| formula | space group | case | functional | E_surf [J/m2] |
|---|---|---|---|---|
| orthorhombic Sr₉Ni₃O₁₄(001) | Pmmm | - | ML-GGA-PBEsol | 0.6 |
| monoclinic CuTaTe₂(102̄) | P2₁/m | - | ML-r²SCAN | 0.2 |
| rhombohedral Bi₂Mn₃Al(112̄0) | R3̄m | - | ML-r²SCAN | 0.7 |
| monoclinic NaCdBr₃(100) | P2₁ | - | ML-r2SCAN+D4 | 0.2 |
| orthorhombic ScMo₂N₄(501) | Pnnm | - | ML-r²SCAN | 1.7 |
| Ta2WAs2C2 | R3m | (01-12) surface | ML-r²SCAN | 1.8 |
| triclinic Cr₃SeO₈(001) | P1̄ | - | ML-r2SCAN+rVV10 | 0.4 |
| triclinic C₁₃H₇Cl₃O₂(011̄) | P1̄ | - | ML-r²SCAN | 0.0 |